Surrogate-model predictions

| Crystal | Case | Functional | Remark | Transition level above valence band (+4/+3) [eV] |
|---|---|---|---|---|
| w-AlN | chlorine atom occupying a nitrogen lattice site paired with an arsenic atom occupying a nitrogen lattice site | surrogate HSE06 | shallow levels aren't counted | 0 |